# Values estimated by a neural network for real and hypothetical materials (not first-principles results)

When Lu3Pt on a-SiO2 is calculated with ML-DFT (r2SCAN) (remark: a learned potential made the glass), the ideal work of separation with unrelaxed surfaces is 3.0 J/m^2.
We ran ML-DFT (r2SCAN) on RuY on amorphous HfO2 (remark: a learned potential made the glass) and found that its ideal work of separation with unrelaxed surfaces is 3.2 J/m^2.